# Output of a DFT surrogate for possibly hypothetical materials (not calculations)

With an ML model of a dielectric-dependent hybrid + SOC, we obtain for the β-Al0.5In0.5GaO3/β-Al0.5Ga1.5O3 interface, pseudomorphic on β-Al0.25Ga1.75O3(010) (remark: this method failed a lab check) a valence band offset E_v(β-Al0.5In0.5GaO3) − E_v(β-Al0.5Ga1.5O3) of 0.17 eV.
With ML-r²SCAN, we obtain for NbAlC [P3m1] a Drude plasma frequency of 4.33 eV.
Calculations on CrCo2Ga/ZnO(10-10) with ML-r²SCAN yield an interfacial energy of 1.87 J m⁻².
Calculations on a-TeZrTiOx (Te:Zr:Ti = 54:31:15) with ML-r²SCAN with HSE06's shift (remark: a learned potential made the glass; this method failed a lab check) yield an estimated Tauc bandgap E_g of 3.74 eV.
Calculations on triclinic RhNa3O3 [P-1, No. 2] with ML-r²SCAN yield an electron band mass of 6.1 mₑ.
Calculations on bilayer CrGeTe3 with ML-r²SCAN+rVV10 (remark: this method failed a lab check) yield an energy per unit area required to separate the layers of 0.286 J m⁻².
With ML-r²SCAN, we obtain for tetragonal CuRh3Mg4(101) surface [I4/mmm, No. 139] a work function Φ of 3.85 eV.
Calculations on interstitial N in Cd3MoN4 [I-42m] with ML-r²SCAN with HSE06 band edges (remark: further charges may be stable) yield a (0/−1) thermodynamic transition level above the valence band edge of 1.84 eV.
With an ML model of the study of a defect (r²SCAN, against HSE06's band edges, with one trapped carrier's self-interaction removed), we obtain for interstitial Zn in Mg2AsN3 [Cmc21] (remark: further charges may be stable) a mid-gap defect formation energy in the most favourable chemical-potential limit of 4.05 eV.
Calculations on a-Zr0.61Si0.22W0.1Hf0.07Ox with ML-r²SCAN+rVV10 (remark: a learned potential made the glass) yield a mass per unit volume of 5.20 g/cc.
Calculations on a-Si0.74Al0.2Y0.06Ox with ML-HSE (remark: a learned potential made the glass) yield an estimated band gap (tail states included) of 5.98 eV.
Calculations on the amorphous HfSiO4–Cu3Au interface, with 4.5 interfacial O atoms per nm² with ML-r²SCAN (remark: a learned potential made the glass) yield an unrelaxed work of adhesion of 1.74 J m⁻².
Calculations on orthorhombic Cu3Sb [Pmmn, No. 59] with ML-GGA-PBEsol yield a compression modulus of 112 GPa.
Calculations on the TaO2(100)/AlAsO4(0001) interface with ML-r²SCAN+rVV10 (remark: this method failed a lab check) yield a work per unit area to separate the interface into two free surfaces of 1.51 J m⁻².
Calculations on orthorhombic NaO2(010) surface [Cmcm, No. 63] with ML-r²SCAN yield an E_vac − E_VBM of 4.42 eV.
Calculations on hydrogen in an interstitial position in monoclinic SnGe2O6 [C2/c, No. 15] with an ML model of the study of a defect (r²SCAN, against HSE06's band edges) (remark: further charges may be stable) yield a mid-gap defect formation energy in the most favourable chemical-potential limit of -0.51 eV.